Rough figures, taken from calculations and perturbed at random.

With the approximate r2SCAN functional, the shift of the band offsets (In0.5Al0.5P less In0.5Ga0.5P) for As in place of P at the interface of In0.5Al0.5P on In0.5Ga0.5P(001) (1.55×10¹⁴ per cm²) works out to -0.02 eV.
In approximate HSE06, the shift of the band offsets (In0.5Al0.5As less In0.5Ga0.5As) associated with the O-on-As substitutional defect at the interface of In0.5Al0.5As on (001)-oriented In0.5Ga0.5As (1.44×10¹⁴ per cm²) is about 0.01 eV.
System: the P-on-As substitutional defect at the interface of In0.25Ga0.75As on (001)-oriented GaAs (1.56×10¹⁴ per cm²); functional: approximate r2SCAN; shift of the band offsets (In0.25Ga0.75As less GaAs): about 0.01 eV.
Here the shift of the band offsets (GaAs less Ge) for Sn in place of Ge at the interface of GaAs on Ge(110) (0.73×10¹⁴ per cm²) is given by approximate r2SCAN as about -0.02 eV.
The shift of the band offsets (Al0.25Ga0.75As less GaAs) obtained with approximate HSE06 for the In-for-Al or In-for-Ga substitution at the heterointerface of Al0.25Ga0.75As on (001)-oriented GaAs (1.56×10¹⁴ per cm²) is about 0.01 eV.
The approximate r2SCAN result for the shift of the band offsets (GaAs less Ge) of the GaAs/Ge(001) heterojunction with Se replacing an interfacial Ge atom (1.55×10¹⁴ per cm²) is about 0.38 eV.
When lead occupying Ge or Si lattice sites at the interface of germanium on (110)-oriented silicon (1.59×10¹⁴ per cm²) is treated with approximate r2SCAN, the shift of the band offsets (Ge less Si) is about 0.00 eV.
Our approximate r2SCAN estimate of the shift of the band offsets (Si0.5Ge0.5 less Si) for interstitial oxygen at the interface of Si0.5Ge0.5 grown on (001)-oriented silicon (1.69×10¹⁴ per cm²) (remark: the alloy is an ordered stand-in) is 0.05 eV.
For a system consisting of Sn substituting for Ge or Si at the Si0.75Ge0.25/Si(001) heterointerface (0.42×10¹⁴ per cm²) (remark: the alloy is an ordered stand-in), the approximate r2SCAN shift of the band offsets (Si0.75Ge0.25 less Si) is 0.0 eV.
Estimated shift of the band offsets (Ge less Si) for tin occupying Ge or Si lattice sites at the interface of germanium on (001)-oriented silicon (1.69×10¹⁴ per cm²) (approximate HSE06): 0.0 eV.
When the P-on-As substitutional defect at the interface of In0.5Al0.5As on (001)-oriented In0.5Ga0.5As (1.44×10¹⁴ per cm²) is treated with approximate r2SCAN, the shift of the band offsets (In0.5Al0.5As less In0.5Ga0.5As) is about 0.0 eV.
The approximate HSE06 value of the shift of the band offsets (Si0.75Ge0.25 less Si) for interstitial oxygen at the interface of Si0.75Ge0.25 grown on (110)-oriented silicon (1.19×10¹⁴ per cm²) (remark: the alloy is an ordered stand-in) is -0.02 eV.
Entry for Fe in place of Al or Ga at the interface of Al0.25Ga0.75N on GaN(0001) (2.85×10¹⁴ per cm²): approximate HSE06 shift of the band offsets (Al0.25Ga0.75N less GaN) = about 0.0 eV.
For reference, the approximate HSE06 shift of the band offsets (GaAs less Ge) for the GaAs/Ge(110) heterojunction with C replacing an interfacial Ge atom (1.46×10¹⁴ per cm²) is 0.0 eV.
In approximate r2SCAN, the shift of the band offsets (Ge less Si) associated with tin occupying Ge or Si lattice sites at the interface of germanium on (110)-oriented silicon (0.8×10¹⁴ per cm²) is about 0.0 eV.
